Machine-learning estimates, not calculations

ML-estimated HSE06 gives Ti replacing a Hf atom paired with a H atom at an interstitial site in polar orthorhombic HfO2 an energy lowering upon pairing, Ti_Hf(+1) + H_i(+1) → Ti_Hf–H_i(+2) of 0.15 eV.
surrogate HSE06 predicts that S occupying one O site adjacent to the Ge monovacancy in rutile GeO2 (remark: shallow levels aren't counted) has a transition level for +4/+3 relative to the VBM of 0.68 eV.
ML-predicted HSE06 gives Ba substituting for Ga next to an O_i interstitial in β-Ga2O3 (remark: shallow levels aren't counted) a ε(0/-1) above the valence band maximum of 2.04 eV.
ML-predicted HSE06 gives a single Zr vacancy next to Re substituting for Zr in baddeleyite (ZrO2) an energy lowering upon pairing, Re_Zr(+3) + v_Zr(-4) → Re_Zr–v_Zr(-1) of 3.08 eV.
estimated r2SCAN gives the +2 state of the interstitial Au atom in Al2O3 (space group R-3c) (corundum) a hopping barrier for long-range diffusion of 1.96 eV.
ML-predicted HSE06 gives a H_i interstitial beside Pt on the Si site in 3C-SiC (remark: shallow levels aren't counted) a 0/-1 ionization level above the VBM of 1.36 eV.
ML-estimated HSE06 predicts that a sodium atom at an interstitial site beside a germanium vacancy in zinc-blende SiGe (an ordered alloy) (remark: shallow levels aren't counted) has a transition level below conduction band (0/-1) of 0.75 eV.
ML-HSE06 predicts that the Na_i defect and a single Nb atom replacing Si side by side in α-quartz SiO2 (space group P3221) (remark: shallow levels aren't counted) has a +1/0 transition level relative to the CBM (downward) of 3.05 eV.
ML-HSE06 gives a single O interstitial and one S atom in place of a host C atom side by side in diamond (remark: shallow levels aren't counted) a (0/-1) level measured from the valence band maximum of 4.59 eV.
ML-predicted HSE06 predicts that a single O atom replacing N and the Sc-on-B substitution on neighbouring sites in BN (space group F-43m) has a binding energy (positive if they attract) (O_N(0) + Sc_B(0) → O_N–Sc_B(0)) of 1.62 eV.
surrogate HSE06 gives the nearest-neighbour configuration of a single Ti interstitial and Hf on the Ti sublattice in rutile TiO2 (space group P42/mnm) (remark: shallow levels aren't counted) a transition level for +2/+1 relative to the VBM of 3.18 eV.
ML-predicted HSE06 gives Re occupying one Ga site and one Ni atom in an interstitial position side by side in zinc-blende GaAs (space group F-43m) an association energy for Re_Ga(+1) + Ni_i(0) → Re_Ga–Ni_i(+1) of 0.29 eV.
ML-estimated HSE06 predicts that substitutional Sn on the Si sublattice beside Mg in place of one Si atom in β-Si3N4 has a E_B (neutral) of 0.33 eV.
surrogate r2SCAN predicts that the +1 state of As on Te moving with a neighbouring V_Te in ZnTe (zinc-blende) has a migration barrier of 1.52 eV.
ML-HSE06 predicts that the Cl_O-K_i complex in MgO (space group Fm-3m) has a neutral-state association energy of -0.11 eV.
surrogate HSE06 predicts that the Y_La substitutional defect directly beside a single Ca atom replacing La in hexagonal La2O3 (space group P-3m1) has a binding energy (positive if they attract) (Fermi level at the conduction band's bottom) of -0.11 eV.
surrogate HSE06 gives the Be_Ga-O_P complex in zinc-blende GaP (space group F-43m) a binding energy (positive if they attract) (Fermi level at mid-gap) of 0.91 eV.
ML-predicted HSE06 predicts that Ge on Ga's site next to interstitial Na in wurtzite GaN (space group P63mc) has a binding energy (Fermi level at the valence band's top) of -0.47 eV.
surrogate HSE06 gives a complex of the In vacancy and interstitial Na in InGaZnO4 (space group P2/m) (an ordered alloy) (remark: shallow levels aren't counted) a ε(-1/-2) above the valence band maximum of 1.05 eV.
ML-estimated HSE06 gives the C_O-Zr_Sn pair in rutile SnO2 (space group P42/mnm) an energy released by the reaction C_O(+6) + Zr_Sn(0) → C_O–Zr_Sn(+6) of 0.56 eV.
ML-HSE06 gives a complex of As substituting for In and N replacing a P atom in cubic InP (space group F-43m) a binding energy for As_In(+2) + N_P(0) → As_In–N_P(+2) of -0.08 eV.
ML-HSE06 predicts that a nearest-neighbor pair of a F atom at an interstitial site and a Co interstitial in c-Si has a fixed-charge binding energy (q = +2) of -0.14 eV.
estimated HSE06 gives B on Zn's site next to Cu on Zn's site in B4 ZnO an association energy for B_Zn(+1) + Cu_Zn(0) + e⁻ → B_Zn–Cu_Zn(0) of 0.51 eV.
estimated HSE06 predicts that substitutional I on the N sublattice diffusing with a N vacancy with charge +3 in Si2N2O (orthorhombic) has a migration barrier of 4.54 eV.
estimated HSE06 predicts that Sr on Zr's site next to a vacancy of Zr in zircon, ZrSiO4 has a pair binding energy at total charge -1 of 1.53 eV.
surrogate HSE06 gives Zr at a site normally held by Al next to a single Cr interstitial in wurtzite AlN (remark: shallow levels aren't counted) a charge transition level (0/-1) below the conduction band minimum of 0.63 eV.
ML-estimated r2SCAN predicts that O-site S with an adjacent O vacancy [+2] in rhombohedral LiTaO3 has an activation energy for migration of 2.03 eV.
surrogate r2SCAN gives Mo atom at an interstitial site, q = 0 in CaF2 (space group Fm-3m) (fluorite-type) a rate-limiting migration barrier of 1.31 eV.